Learned estimates of DFT results for materials that may not exist:

We ran ML-r2SCAN+U on FeSc4O7 (P21/m) (at 300 K) and found that its upper cut-off frequency enclosing 90% of the integrated spectral thermal conductivity κ(ω) is 273 1/cm.

We ran ML-r²SCAN on Ca2SrUO6 (P21/c) (at 300 K) and found that its upper cut-off frequency enclosing 90% of the integrated spectral thermal conductivity κ(ω) is 269 1/cm.

We ran ML-r2SCAN+U on Cr(TeO3)F (P21/c) (at 300 K) and found that its upper cut-off frequency enclosing 90% of the integrated spectral thermal conductivity κ(ω) is 193 1/cm.

We ran ML-r2SCAN+rVV10 on K4RhIr3S8 (R-3m) (at 300 K) and found that its upper cut-off frequency enclosing 90% of the integrated spectral thermal conductivity κ(ω) is 144 1/cm.

When YMgAuP2 (P3m1) (at 300 K) is calculated with ML-r²SCAN, the upper cut-off frequency enclosing 90% of the integrated spectral thermal conductivity κ(ω) is 179 1/cm.

We ran ML-r²SCAN on Hg2AuPO4 (Pbam) (at 300 K) and found that its upper cut-off frequency enclosing 90% of the integrated spectral thermal conductivity κ(ω) is 176 1/cm.

When SrMg5Bi4 (P-3m1) (at 300 K) is calculated with ML-r2SCAN+rVV10, the upper cut-off frequency enclosing 90% of the integrated spectral thermal conductivity κ(ω) is 89 1/cm.

When MgAlInB4O10 (P-1) (at 300 K) is calculated with ML-r²SCAN, the upper cut-off frequency enclosing 90% of the integrated spectral thermal conductivity κ(ω) is 220 1/cm.

When Sr5Ta4O15 (P-3c1) (at 300 K) is calculated with ML-r²SCAN, the upper cut-off frequency enclosing 90% of the integrated spectral thermal conductivity κ(ω) is 257 1/cm.

When CsSmHP3O10 (P-1) (at 300 K) is calculated with ML-r²SCAN, the upper cut-off frequency enclosing 90% of the integrated spectral thermal conductivity κ(ω) is 196 1/cm.

When CoRuO4 (P2/c) (at 300 K) is calculated with ML-r²SCAN, the upper cut-off frequency enclosing 90% of the integrated spectral thermal conductivity κ(ω) is 218 1/cm.

When Eu2F3Br (P-3m1) (at 300 K) is calculated with ML-r²SCAN, the upper cut-off frequency enclosing 90% of the integrated spectral thermal conductivity κ(ω) is 127 1/cm.

We ran ML-r²SCAN on OSi23 (Pm-3n) (at 300 K) and found that its upper cut-off frequency enclosing 90% of the integrated spectral thermal conductivity κ(ω) is 212 1/cm.

We ran ML-r²SCAN on Cu2CrAlS4 (I-4) (at 300 K) and found that its upper cut-off frequency enclosing 90% of the integrated spectral thermal conductivity κ(ω) is 71.7 1/cm.

When Sr2Bi2Se5 (P-3m1) (at 300 K) is calculated with ML-r2SCAN+rVV10, the upper cut-off frequency enclosing 90% of the integrated spectral thermal conductivity κ(ω) is 104 1/cm.

We ran ML-r2SCAN+U on Sr2CoO3 (Cc) (at 300 K) and found that its upper cut-off frequency enclosing 90% of the integrated spectral thermal conductivity κ(ω) is 166 1/cm.

We ran ML-r²SCAN on Bi2O2(SO4) (C2/c) (at 300 K) and found that its upper cut-off frequency enclosing 90% of the integrated spectral thermal conductivity κ(ω) is 419 1/cm.

When Ba5Ga2CuSi2As5 (Fddd) (at 300 K) is calculated with ML-r²SCAN, the upper cut-off frequency enclosing 90% of the integrated spectral thermal conductivity κ(ω) is 86 1/cm.

When Sr3MnTi2O9 (P63mc) (at 300 K) is calculated with ML-r2SCAN+U, the upper cut-off frequency enclosing 90% of the integrated spectral thermal conductivity κ(ω) is 351 1/cm.

We ran ML-r²SCAN on SbO(AsO4) (P4/n) (at 300 K) and found that its upper cut-off frequency enclosing 90% of the integrated spectral thermal conductivity κ(ω) is 172 1/cm.

We ran ML-r²SCAN on Li3BaMnN3 (R-3) (at 300 K) and found that its upper cut-off frequency enclosing 90% of the integrated spectral thermal conductivity κ(ω) is 154 1/cm.

We ran ML-r²SCAN on BaNbSbO6 (P312) (at 300 K) and found that its upper cut-off frequency enclosing 90% of the integrated spectral thermal conductivity κ(ω) is 191 1/cm.

We ran ML-r2SCAN+rVV10 on Ra5SrY4S12 (Amm2) (at 300 K) and found that its upper cut-off frequency enclosing 90% of the integrated spectral thermal conductivity κ(ω) is 151 1/cm.

We ran ML-r2SCAN+U on Y3CrO6 (R-3) (at 300 K) and found that its upper cut-off frequency enclosing 90% of the integrated spectral thermal conductivity κ(ω) is 160 1/cm.